Estimates for ideal, clean interfaces

Formula; Theory; Remark; Work of separation [J/m²]
Li3Sb(111) (Fm-3m) with a HoTl(111) (Pm-3m) overlayer; ML-predicted r2SCAN+rVV10; this method failed a lab check: work of separation; 1.21
Au(111) (Fm-3m) with a TiH2(112) (I4/mmm) overlayer; ML-predicted r2SCAN+rVV10; -; 2.27